| Formula | Space group | Case | Method | Remark | Result |
|---|---|---|---|---|---|
| a-CaO-Ta2O5-HfO2 (21.2 mol% Ta2O5 and 10.9 mol% HfO2, balance CaO) | - | - | ML-r2SCAN+rVV10 | a learned potential made the glass | mass per unit volume 5.74 g/cm³ |
| HfW2O8 | P213 | Cr on Hf's site | ML-HSE | further charges may be stable | charge-state transition level (0/−1) referenced to the VBM 2.15 eV |
| BaPt4P6 | #15 | - | ML-r²SCAN | without LO-TO splitting | highest-frequency Γ mode without LO–TO splitting 489 1/cm |
| ZnGa2O4(110) covered by SnSb2Te4(0001) | - | - | ML-r2SCAN+rVV10 with HSE06 band edges | - | barrier height for holes going from SnSb2Te4 to ZnGa2O4 3.33 eV |